Approximate values from a learned model for known or invented materials.

Calculations on NaYS2(10-14) covered by monoclinic Al2O3(100), fit 3 with ML-r2SCAN+rVV10 with HSE06 band edges yield a valence offset (film less substrate) of -2.1 eV. With ML-r2SCAN+rVV10 with HSE06 band edges, we obtain for F-43m BeS(110) on Pna21 CdP2(100) a valence offset (film less substrate) of -1.6 eV. With ML-r2SCAN+rVV10 with HSE06 band edges, we obtain for P4/nmm LaOBr(001) on P-4m2 AlInP2(100) [zincblende (110)] a valence offset (film less substrate) of -2.2 eV. Calculations on Pnma Bi2S3(100) on Pmn21 Cu3AsS4(010) with ML-r2SCAN+rVV10 with HSE06 band edges yield a valence offset (film less substrate) of -1.0 eV. With ML-r2SCAN+rVV10 with HSE06 band edges, we obtain for BeSe(111)A covered by SrGd2O4(001), fit 3 (remark: 4f levels left out) a valence offset (film less substrate) of -2.1 eV. Calculations on F-43m SiGe(110) on R-3m Ca2AsI(10-14) with ML-r2SCAN+rVV10 with HSE06 band edges yield a valence offset (film less substrate) of 0.8 eV. Calculations on AlInN2(110) [wurtzite (10-10)] covered by K2PtCl4(100) with ML-r2SCAN+rVV10 with HSE06 band edges yield a valence offset (film less substrate) of -1.0 eV. With ML-r2SCAN+rVV10 with HSE06 band edges, we obtain for R-3m KDyS2(10-11) on C2/m MgMoO4(110) (remark: 4f levels left out) a valence offset (film less substrate) of 2.5 eV. With ML-r2SCAN+rVV10 with HSE06 band edges, we obtain for cubic ZnS(110) covered by Rb2PtS2(001), fit 2 a valence offset (film less substrate) of 3.2 eV. Calculations on BiGaO3(010) covered by CuBSe2(103), fit 2 with ML-r2SCAN+rVV10 with HSE06 band edges yield a valence offset (film less substrate) of 0.6 eV. Calculations on AlP(110) covered by Ba2TiSi2O8(110) with ML-r2SCAN+rVV10 with HSE06 band edges yield a valence offset (film less substrate) of -3.0 eV. With ML-r2SCAN+rVV10 with HSE06 band edges, we obtain for IrF3(10-11) covered by TeO3(01-12) a valence offset (film less substrate) of -2.0 eV. With ML-r2SCAN+rVV10 with HSE06 band edges, we obtain for Pm-3m Rb3AuO(110) on P31c Ge3N4(10-10) a valence offset (film less substrate) of 0.7 eV. With ML-r2SCAN+rVV10 with HSE06 band edges, we obtain for Fm-3m ThO2(110) on Pbam Pb3O4(100) a valence offset (film less substrate) of -0.6 eV. Calculations on I-42m Cu2ZnGeSe4(001) on Fd-3m C(110), fit 2 with ML-r2SCAN+rVV10 with HSE06 band edges yield a valence offset (film less substrate) of 1.4 eV. With ML-r2SCAN+rVV10 with HSE06 band edges, we obtain for cubic PbTiO3(100) covered by BeO(11-20) a valence offset (film less substrate) of -1.3 eV.